Machine-learning estimates, not calculations

crystal & case & theory & remark & result \\
\hline
argutite (GeO2) & complex of interstitial copper and a germanium atom at an interstitial site & estimated HSE06 & shallow levels aren't counted & position of the +3/+2 level above the VBM 2.83 eV \\
monoclinic HfO2 & Na substituting for Hf next to a Li_i interstitial & ML-estimated HSE06 & shallow levels aren't counted & +2/+1 ionization level above the VBM 0.31 eV \\